Learned estimates of DFT results for materials that may not exist:

Task: estimate the ML-r2SCAN result for Al7SnPd2 in R3m, no. 160.
Answer: compression modulus 96 GPa

Q: What does ML-r2SCAN give for Zr3Co2PdN3 in P-62m?
A: The compression modulus is 215 GPa.

Task: estimate the ML-r2SCAN result for Sn4TaNbO13 in P2/m.
Answer: compression modulus 207 GPa

Task: estimate the ML-r2SCAN+rVV10 result for RbCu3S2 in R-3m, no. 166.
Answer: compression modulus 24.6 GPa

Q: What does ML-r2SCAN give for MgGa4Si2NiO12 in Aem2?
A: The compression modulus is 149 GPa.

Task: estimate the ML-r2SCAN result for CuAu5Al4 in Immm.
Answer: compression modulus 129 GPa

Task: estimate the ML-r2SCAN result for MnAl10 in P2/m, no. 10.
Answer: compression modulus 88 GPa

Task: estimate the ML-r2SCAN+U result for Y24Cu7NiO48 in P-1.
Answer: compression modulus 155 GPa

Q: What does ML-r2SCAN give for BaCaPd in Cmcm?
A: The compression modulus is 20.0 GPa.

Q: What does ML-r2SCAN give for Sc4Cr8Se9Br3 in P4mm, no. 99?
A: The compression modulus is 31.7 GPa.

Q: What does ML-r2SCAN give for CsGaH5As3O12 in Cc, no. 9?
A: The compression modulus is 40.6 GPa.

Task: estimate the ML-r2SCAN result for Nb3Y2Si3 in Cmcm, no. 63.
Answer: compression modulus 128 GPa

Task: estimate the ML-r2SCAN result for CuMnAsS4 in Imma, no. 74.
Answer: compression modulus 79 GPa

Q: What does ML-r2SCAN give for BaAu2F8 in I422?
A: The compression modulus is 27.0 GPa.

Task: estimate the ML-r2SCAN result for Mn3ScN4 in Pm-3m, no. 221.
Answer: compression modulus 210 GPa

Q: What does ML-r2SCAN+rVV10 give for MnPdTe4 in C2/m, no. 12?
A: The compression modulus is 43.2 GPa.